crystal & space group & theory & result \\
\hline
Sr$_4$Zn$_3$Si$_3$O$_{13}$ & P$\bar{4}$3n, #218 & ML-DFT (r2SCAN) & predicted band gap 3.7 eV \\
rock salt-structured LiF(001) with a Sc(0001) overlayer & - & ML-r2SCAN+rVV10 with HSE06 band edges & electron barrier 4.2 eV \\